ML estimates for possibly hypothetical materials:

Compound & Space group & Theory & Shear modulus [GPa] \\
\hline
orthorhombic Ca2Rh5Ge4 (calcium rhodium germanide) & Fmmm, no. 69 & ML-DFT-r2SCAN & 54 \\